Machine-learning estimates for real and hypothetical materials (not simulated directly)

When cubic Ni2MnSi (#225) is calculated with ML-PBEsol, the intrinsic resistivity at 300 K is 17.9 micro-ohm cm.